Task: estimate the ML-DFT (r2SCAN) result for trigonal Al₃SbTe₆ (space group P3̄1c) (remark: without LO-TO splitting).
Answer: highest zone-center phonon 382 cm⁻¹

Q: What does ML-DFT (r2SCAN) give for rhombohedral La₃Er₂Pu₂Am₃O₂₀ (space group R3̄m) (remark: without LO-TO splitting)?
A: The highest zone-center phonon is 675 cm⁻¹.

Task: estimate the ML-r2SCAN+rVV10 result for trigonal BeGeN₂ (space group P3m1) (remark: without LO-TO splitting).
Answer: highest zone-center phonon 889 cm⁻¹

Task: estimate the ML-hybrid DFT (HSE06) result for rhombohedral AgCdPtPO₆ (space group R3) (remark: without LO-TO splitting).
Answer: highest zone-center phonon 942 cm⁻¹

Task: estimate the ML-DFT (r2SCAN) result for tetragonal Pt₅ZnAs (space group P4/mmm) (remark: without LO-TO splitting).
Answer: highest zone-center phonon 232 cm⁻¹

Q: What does ML-r2SCAN+U give for Rb2FeIF6 (space group I4/mmm) (remark: without LO-TO splitting)?
A: The highest zone-center phonon is 558 cm⁻¹.

Q: What does ML-r2SCAN+U give for triclinic K₆Y₄Ni₇O₁₆ (space group P1̄) (remark: without LO-TO splitting)?
A: The highest zone-center phonon is 648 cm⁻¹.

Q: What does ML-PBE0 give for trigonal FrSb(AsO₄)₂ (space group P3̄) (remark: without LO-TO splitting)?
A: The highest zone-center phonon is 993 cm⁻¹.

Q: What does ML-DFT (r2SCAN) give for Lu2Ti2O7 (space group C2/m) (remark: without LO-TO splitting)?
A: The highest zone-center phonon is 884 cm⁻¹.

Task: estimate the ML-r2SCAN+U result for orthorhombic YVP₃O₁₁ (space group Fddd) (remark: without LO-TO splitting).
Answer: highest zone-center phonon 1253 cm⁻¹

Q: What does ML-r2SCAN+rVV10 give for HgCl2 (space group P4/mbm) (remark: without LO-TO splitting)?
A: The highest zone-center phonon is 289 cm⁻¹.

Q: What does ML-r2SCAN+rVV10 give for trigonal ZnCdSe₂ (space group P3m1) (remark: without LO-TO splitting)?
A: The highest zone-center phonon is 215 cm⁻¹.

Task: estimate the ML-r2SCANh result for triclinic Ca₈MgNi₃S₉O₃ (space group P1̄) (remark: without LO-TO splitting).
Answer: highest zone-center phonon 532 cm⁻¹

Q: What does ML-DFT (r2SCAN) give for tetragonal AgGaCl₄ (space group P4̄2c) (remark: without LO-TO splitting)?
A: The highest zone-center phonon is 374 cm⁻¹.

Task: estimate the ML-r2SCAN+U result for monoclinic MnIn₂MoO₆ (space group C2/m) (remark: without LO-TO splitting).
Answer: highest zone-center phonon 702 cm⁻¹

Q: What does ML-r2SCAN+rVV10 give for orthorhombic C₄H₁₄F₅YN₂ (space group Ibam) (remark: without LO-TO splitting)?
A: The highest zone-center phonon is 3520 cm⁻¹.

Q: What does ML-r2SCAN+U give for cubic Tm₃B₇O₁₃I (space group F4̄3c) (remark: without LO-TO splitting)?
A: The highest zone-center phonon is 1299 cm⁻¹.

Q: What does ML-DFT (r2SCAN) give for cubic HfCoN (space group F4̄3m) (remark: without LO-TO splitting)?
A: The highest zone-center phonon is 577 cm⁻¹.

Task: estimate the ML-r2SCAN+U result for tetragonal CrSnSiO₆ (space group P4₂nm) (remark: without LO-TO splitting).
Answer: highest zone-center phonon 840 cm⁻¹

Q: What does ML-DFT (r2SCAN) give for trigonal Nd₂O₂S (space group P3̄m1) (remark: without LO-TO splitting)?
A: The highest zone-center phonon is 433 cm⁻¹.

Q: What does ML-DFT (r2SCAN) give for monoclinic Ca₂InRhTe₆ (space group P2₁/c) (remark: without LO-TO splitting)?
A: The highest zone-center phonon is 213 cm⁻¹.

Task: estimate the ML-DFT (r2SCAN) result for tetragonal Co₆Cu₂₄Si₃Se₂₆ (space group P4/mmm) (remark: without LO-TO splitting).
Answer: highest zone-center phonon 397 cm⁻¹

Task: estimate the ML-DFT (r2SCAN) result for rhombohedral Be₁₃C₅N₂ (space group R3m) (remark: without LO-TO splitting).
Answer: highest zone-center phonon 1015 cm⁻¹

Task: estimate the ML-r2SCAN+rVV10 result for tetragonal AgCu₂NbSe₄ (space group P4̄2m) (remark: without LO-TO splitting).
Answer: highest zone-center phonon 308 cm⁻¹